ML estimates for known or invented materials

Crystal, Space group, Case, Method, Electron affinity [eV]
Ca1 H1 K1 O10 P3 (110), "C2/c, #15", from the bulk band edges, ML-r²SCAN+U, 5.50